1. magnesium nitride chloride [Cm, no. 8], N on the Cl site, at the defect's most favorable μ limit: ML-r2SCAN with HSE06 band edges (remark: further charges may be stable) formation energy with Fermi level in mid gap 2.74 eV
2. Fm-3m NaBr(100) on F-43m ScAuSn(100): ML-r2SCAN+rVV10 with HSE06 band edges valence offset (film less substrate) -4.55 eV
3. BaCrTeO6 [C2, no. 5]: ML-r2SCAN+U shear modulus 39.6 GPa
4. zircon-type YPO4(100)–Mo(110) interface: ML-r2SCAN+rVV10 (remark: this method failed a lab check) work of separation 1.02 J/m²
5. Nd5Ga3 [I4/mcm, no. 140]: ML-r²SCAN (remark: 4f levels left out) predicted band gap 0.00 eV
6. amorphous Ga0.6Nd0.4O1.5 on GaN: ML-r2SCAN with hybrid band edges (remark: a learned potential made the glass; this method failed a lab check; 4f levels left out) electron barrier 0.98 eV
7. BaH2(011) grown on orthorhombic perovskite BaTiO3(100): ML-r2SCAN+rVV10 with HSE06 band edges valence offset (film less substrate) 1.57 eV
8. NaLiFe2Ru2O8 [Pnma, no. 62]: ML-r2SCAN+U and HSE06 static permittivity 18.7
9. ZrOs contact on InGaAs2(110): ML-r²SCAN interface energy 0.48 J/m²
10. NbCoRuAl (110) surface [F-43m, no. 216]: ML-r²SCAN surface energy 2.40 J/m²
11. PaVO3 [R-3, no. 148], Pa vacancy hopping, ion charge: 1, path: the easiest: ML-HSE06 on a learned potential's paths migration barrier 2.35 eV
12. RhSiS (010) surface [Pca21, no. 29]: ML-r2SCAN+rVV10 ionization potential 5.61 eV
13. Hf4Ta6W19 [P3m1, no. 156]: ML-r²SCAN energy of formation -0.09 eV per atom
14. KCuPtS3 [P63/mcm, no. 193]: ML-r²SCAN shear modulus 23.3 GPa
15. NiTeO4 [P21/c, no. 14]: ML-r2SCAN+U+rVV10 shear modulus 95 GPa
16. Ce8Re13Pt12 [R-3m]: ML-r²SCAN bulk modulus 201 GPa
17. KLiP2O6 [P21/c], (10-1) surface, from the bulk band edges: ML-HSE06 ionization potential 8.48 eV
18. Mg3TiZr3 [P63/m]: ML-r²SCAN plasma frequency 1.95 eV
19. matlockite-type LaOCl(001)–Ru(0001) interface: ML-r2SCAN+rVV10 (remark: this method failed a lab check) work of separation 0.66 J/m²
20. Au2SiS3 [Cmc21, no. 36]: ML-r2SCAN+rVV10 (remark: without LO-TO splitting) top optical phonon 567 cm⁻¹
21. rock salt-type ScN(001)–Co(0001) interface: ML-r2SCAN+rVV10 with HSE06 band edges electron barrier -0.22 eV
22. amorphous 73.7SiO2·17Al2O3·9.4MgO: ML-r2SCAN+rVV10 (remark: a learned potential made the glass) density 2.47 g/cm³
23. SrMgCl4 [Cmc21, no. 36]: ML-r²SCAN shear modulus 13.9 GPa
24. amorphous Si34B66 at 2.259 g/cm³: ML-r2SCAN+rVV10 (remark: a learned potential made the glass) formation energy 0.31 eV/atom